Machine-learning estimates, not calculations

surrogate HSE06 run on SiC (P63mc), interstitial Mo atom with charge +2, 4H finished: rate-limiting migration barrier = 2.95 eV
ML-HSE06 run on cubic ZnS, B on Zn's site next to interstitial Na finished: binding energy (positive if they attract) (between neutral defects) = 1.21 eV
surrogate HSE06 run on GaSb-I, nearest-neighbor pair of Zr replacing a Ga atom and a Se_Sb substitution finished: binding energy (positive if they attract) (Se_Sb(+1) + Zr_Ga(+1) → Se_Sb–Zr_Ga(+2)) = -0.12 eV
ML-estimated HSE06 run on rutile GeO2 (P42/mnm), nearest-neighbor pair of Sn on the Ge site and substitutional Nb on the Ge sublattice finished: binding energy (positive if they attract) (between neutral defects) = 0.04 eV
surrogate HSE06 run on alpha-quartz SiO2, Hf_Si-S_O complex (remark: shallow levels aren't counted) finished: transition level above valence band (+4/+3) = 0.21 eV
surrogate HSE06 run on β-Ga2O3, nearest-neighbour configuration of Y substituting for Ga and an interstitial O atom finished: equilibrium binding energy at mid-gap = 0.42 eV
ML-predicted HSE06 run on zinc-blende GaP, single Zr atom replacing Ga as a nearest neighbour of Sc on the Ga sublattice finished: binding energy (positive if they attract) (Sc_Ga(0) + Zr_Ga(-1) → Sc_Ga–Zr_Ga(-1)) = 0.12 eV
ML-HSE06 run on wurtzite AlN, Se-on-N substitution and the Ti-on-Al substitution on neighbouring sites finished: complex binding energy for total charge +1 = 0.47 eV
estimated DFT-HSE06 run on monoclinic HfO₂, vanadium in an interstitial position complexed with a F substitutional on O finished: Eb ((F_O-vanadiumᵢ)⁺¹ formed from F_O⁺¹ + vanadiumᵢ⁰, energy cost of separating the pair) = 0.09 eV
ML-HSE06 run on wurtzite ZnO, F_O-Zn_i pair (remark: shallow levels aren't counted) finished: +3/+1 thermodynamic level (from VBM) = 2.13 eV
estimated HSE06 run on diamond cubic Si (Fd-3m), Pt occupying one Si site directly beside interstitial N finished: binding energy of the complex formed via Pt_Si(0) + N_i(0) → Pt_Si–N_i(0) = 1.47 eV
ML-estimated HSE06 run on monoclinic ZrO2, Ba at a site normally held by Zr next to one C atom in place of a host Zr atom (remark: shallow levels aren't counted) finished: transition level above valence band (+1/0) = 0.67 eV